Estimates, from a fitted model

Columns: ML-estimated atomic volume [Å³]; ML-estimated ΔH_f [eV per atom]; ML-estimated thermal conductivity [W/(m K)]; ML-estimated bulk modulus K [gigapascals]; ML-estimated highest Γ-point phonon frequency [meV]
Mo2Ag(AsO4)2, 13.89 -1.56 1.81 48.2 113
FeAlNi intermetallic (P6$_3$/mmc), 12.35 -0.38 22.4 138 44.9
BaNa3Co3Cl14, 25.2 -1.53 0.97 19.6 41.5
ZnSbSe$_3$, 25.7 -0.42 0.91 30.6 31.5
FeH$_5$C$_2$STe$_2$O$_3$, 14.80 -0.54 1.40 17.3 372
rubidium ruthenium silver hydride RbRuAgH$_6$, 12.29 -0.08 1.23 25.3 253
AlCs$_2$Cr$_5$C$_2$O$_4$, 14.63 -1.32 2.80 90 106
sodium cobalt sulfide NaCoS$_2$, 17.27 -0.83 4.64 65 47.3
SnVH$_4$Y$_5$NO$_3$, 13.95 -1.92 1.85 104 142
yttrium vanadium oxide YV$_5$O$_{14}$, 13.77 -2.59 2.09 63 128
titanium nickel antimonide Ti$_6$NiSb$_2$, 17.51 -0.53 11.0 123 37.9
Ni4O3, 9.78 -1.01 22.9 179 68.1
potassium barium tantalum oxide KBa$_2$Ta$_3$O$_{10}$, 14.77 -3.17 1.95 102 109
Ca$_{1.03}$Sr$_{0.168}$Mn$_{0.672}$Mg$_{0.115}$Pr$_{0.015}$C$_2$O$_6$, 11.35 -2.27 2.96 93 183
H8I6N2Os, 20.5 -0.33 1.46 12.0 269
HoNiRh, 16.28 -0.63 18.3 139 31.2